Neural-network predictions for real and hypothetical materials:

According to ML-r²SCAN+rVV10, potassium(110) bonded to yttrium orthoaluminate (100) (orthorhombic perovskite structure) (remark: this method failed a lab check) has a work of separation of 0.55 J/m².
According to ML-DFT-r2SCAN, Lu3Ti on amorphous HfSiO4 (remark: a learned potential made the glass) has a unrelaxed work of separation of 3.49 J/m².
According to ML-DFT-HSE06, Cs3SbTe4 (I-43m, No. 217) has a predicted band gap of 1.46 eV.
At the ML model of a dielectric-dependent hybrid + SOC level, potassium niobate/silver tantalate grown on PbSnO3(001) (remark: this method failed a lab check) shows a hole barrier from the first layer into the second of -0.26 eV.